compound	symmetry	system	method	remark	result
ordered AlP0.5As0.5	I-42d, no. 122	Zn replacing Al	an ML model of the study of a defect (r2SCAN+rVV10, against HSE06's band edges)	further charges may be stable	mid-gap defect formation energy in the most favourable chemical-potential limit 0.41 eV
Au7P4	P21212	(001) surface	ML-RPBE	-	*OH adsorption energy ΔE from RPBE -0.06 eV